Estimated by a model fitted to DFT

PdCu3 (111) [Pm-3m]/HfB2 (0001) [P6/mmm] interface by surrogate r²SCAN+rVV10 → work of separation 4.68 J m⁻²
Ag (111) [Fm-3m]/RuAl (110) [Pm-3m] interface by surrogate r²SCAN+rVV10 → work of separation 2.71 J m⁻²
Cmcm HfGe2(021) on P4/nmm ZrS(001) by surrogate r²SCAN+rVV10 → work of separation 0.75 J m⁻²
ScF3 (110) [Pm-3m]/BaTiO3 (11-20) [R3m] interface by surrogate r²SCAN+rVV10 → work of separation 2.27 J m⁻²